Estimates, from a fitted model

For each compound: ML-estimated fundamental gap [electron volts]; ML-estimated Young's modulus [GPa]; ML-estimated bulk modulus [GPa]
K7BiTe2S11 1.8, 23.9, 17.7
CdAlSbTe 1.8, 56, 50
Rb2Cd(TeO3)2 4.0, 48.3, 37.1
Zn3Ga2S6 (P3m1) 3.2, 73, 65
Ba2NaNb3O10 3.4, 156, 106
Sb2S0.54Se2.46 1.2, 36.5, 29.7
Tm(CuSe)3 0.9, 72, 67
CN0.8ClO0.2 5.4, 9.5, 7.2
B0.95Ga0.05P (R3m) 2.1, 327, 160
Ba2TaAlO6 4.6, 258, 171
Ca6Fe4Y14O33 2.7, 176, 145
Ca3N1.92Sb0.08 1.6, 101, 80
Ca1.9Sr0.1ZnAsP 1.6, 91, 56
Al2BaS6Sn2 2.6, 42.9, 30.0
Ge0.4Sn0.6O2 3.9, 288, 220
Rb3Y2F9 10.2, 45.1, 34.1
Fe0.96Co0.04I3O9 2.1, 61, 51
CsSn0.2Ge0.8Br3 2.3, 20.3, 14.5
Sr0.04Ca1.96CdP2 2.0, 84, 55
Sm2CuS4 1.8, 89, 77
Sr6Li3Ho2In3S15 3.1, 73, 51
Mg0.08Ga1.92O3 5.1, 217, 189
NbAg3Se4 2.0, 29.0, 23.1
Ba4CuO5 2.0, 92, 79
Sn0.9Pb0.1Cl2 3.7, 24.0, 26.6
Ag2CdGeTe4 0.73, 39.1, 42.2
Nb8Tl3N21 1.6, 199, 155
TaNa0.3Cu2.7S4 2.7, 49.1, 35.1
Hg0.2Ba1.8GeSb4S10 2.0, 39.8, 28.8
RbAgSe 1.4, 36.9, 28.1
AgBi0.25Ga0.75Te2 0.71, 42.7, 39.1
Mg0.4Ni0.6SnO3 3.0, 222, 177